Read every value below as a machine-learned estimate of what the stated method would give, not as a calculation or measurement. Some random noise has been added.

Evaluating the relaxed adhesion energy (work per area to split the interface, minimized over which surface keeps the impurity) for CuZn(110) on ZrN(001) (rock salt structure) with a sheet density of 6.4e14 S atoms per cm² between them (remark: not checked against measurements) with ML-predicted r2SCAN gives 1.24 J/m2.
For Pt(001)/ZrO2(001) (tetragonal zirconia structure) with 3.1 atoms/nm² of Ti between film and substrate (remark: not checked against measurements), the ML-predicted r2SCAN separation energy per unit area (after relaxation, impurity kept on the side that minimizes the energy) is 1.34 J/m².
The short answer is that the ML-predicted r2SCAN+rVV10 relaxed work of adhesion for a film of Ir(001) on lithium niobate-type LiTaO3(10-10) with Cl at a coverage of 0.30 ML at the interface (remark: this method failed a lab check: a work of adhesion's change between two substrates) is 0.28 J/m².
Density functional theory with ML-predicted r2SCAN puts the work of separation (relaxed, with the impurity staying on whichever surface gives the lower energy) for Rh(001) on ThO2(111) (fluorite structure) with F at 12.9 atoms per nm² trapped beneath the film (remark: not checked against measurements) at 1.0 J/m2.
Modelling the interface between Pt(111) and SnO2(110) (rutile structure) containing 0.80 ML of H (remark: not checked against measurements) with ML-predicted r2SCAN, one finds that the relaxed film-substrate work of separation is 0.3 J/m2.
The ML-predicted r2SCAN+rVV10 functional places the relaxed work of separation (impurity left on the energetically preferred surface) for a film of Cu3Au(111) on rutile-type IrO2(110) with 5.0 atoms of Cl per square nanometre at the interface (remark: this method has passed no lab check, and failed one on pairs that react) at 0.9 J/m2.
The ML-predicted r2SCAN data give the relaxed separation energy per unit area for a layer of Pt(111) on a substrate of O-ended delafossite-type PtCoO2(0001) with an amount of Al equivalent to 0.86 ML sandwiched between them (remark: not checked against measurements) as 3.37 J/m².
We consider Sb(0001) deposited over C at a dose of 5.0e14 cm^-2 on NiSi(011) (MnP structure) (remark: this method has passed no lab check, and failed one on pairs that react), for which the ML-predicted r2SCAN+rVV10 relaxed interfacial work of separation is 0.9 J/m².
The film-substrate work of separation (including relaxation, with the impurity remaining on the surface where it is more stable) that ML-predicted r2SCAN+rVV10 assigns to B-ended aluminium diboride-type ZrB2(0001) coated with Ru(0001), with 1.2e15 atoms/cm² of Mn at the boundary (remark: this method has passed no lab check, and failed one on pairs that react) is 5.4 J/m².
At the ML-predicted r2SCAN level, the work of separation for TiO2-ended SrTiO3(001) (cubic perovskite structure) coated with Ni(001), with C at an areal density of 6.6 nm^-2 at the boundary (remark: not checked against measurements) is 0.7 J/m².
ML-predicted r2SCAN predicts the impurity-modified work of separation for In(101) on CoSi2(110) (fluorite structure) with Cl impurities at 9.0e14 cm⁻² between them (remark: not checked against measurements) to be 0.3 J/m2.
The work of separation (relaxed separated slabs minus the joined interface, per unit area, with the impurity on its preferred side) obtained with ML-predicted r2SCAN+rVV10 for the Sn(100)/C-ended tungsten carbide-type WC(0001) stack with O at a dose of 9.1e14 cm^-2 between the layers (remark: this method has passed no lab check, and failed one on pairs that react) is 1.7 J/m2.
System: Ir(111) on rhombohedral MoB2-type MoB2(10-14) with N at a dose of 2.9e14 cm^-2 trapped beneath the film (remark: not checked against measurements); functional: ML-predicted r2SCAN; work of separation (relaxed, with the impurity staying on whichever surface gives the lower energy): 2.6 J/m2.
The ML-predicted r2SCAN number for the work of separation (relaxed separated slabs minus the joined interface, per unit area, with the impurity on its preferred side) of Na(110) on Al2O3(0001) (corundum structure) with C at 1.38 monolayer coverage trapped beneath the film (remark: not checked against measurements) is 0.6 J/m².
